Compound  Space group  Method  Static ε_r
barium strontium uranium oxide (Ba₂SrUO₆)  P2₁/c, no. 14  ML-r2SCAN  16.3
B₅H₄MgCl₂O₅  P2₁, no. 4  ML-r²SCAN and r²SCAN+rVV10  3.72
lithium barium uranium fluoride (LiBaUF₈)  I4̄, no. 82  ML-r²SCAN+U and HSE06  9.5
Gd(OH)S  Pnma, no. 62  ML-PBEsol  14.2
Ca2SeTiO5  P-1  ML-r²SCAN+U, with HSE06's ε∞  14.5
Y₄As₂O₄S₅  P222₁, no. 17  ML-r2SCAN  17.3
ScSbSe3  P21/m  ML-r2SCAN  20.8
bismuth iron oxide  Pc, no. 7  ML-r²SCAN+U and HSE06  39.7
BiB3O6  C2  ML-r²SCANh  8.1
C₃H₁₀Co₂N₂Se₂  P1, no. 1  ML-r²SCAN+rVV10 and HSE06  5.15
La₂SO₆  I4₁/acd, no. 142  ML-r²SCANh  13.5
cesium barium calcium fluoride (Cs₃BaCa₂F₉)  Pm3̄m, no. 221  ML-r2SCAN  9.6
Nd4Mo3W3O24  C2/c  ML-r²SCAN and HSE06  10.4
Ca₃P₃N₇  P2/c, no. 13  ML-r2SCAN  16.6
antiferroelectric lead(II) zirconate  -  ML-HSE06  111
potassium lithium thorium oxide (KLiTh₂O₅)  I4/mcm, no. 140  ML-r2SCAN  23.2